| formula | space group | case | functional | median heat-carrier speed [km/s] |
|---|---|---|---|---|
| La4Mg3ZnFe4Cu4O20 | P-3 | at 300 K | ML-DFT-r2SCAN | 3.03 |
| InGaAlSb3 | Imm2 | at 300 K | ML-r2SCAN+rVV10 | 2.04 |
| La3LuBeSe7 | P63 | at 300 K | ML-DFT-r2SCAN | 1.84 |
| orthorhombic KY₂CuS₄ | Cmcm | at 300 K | ML-DFT-r2SCAN | 2.57 |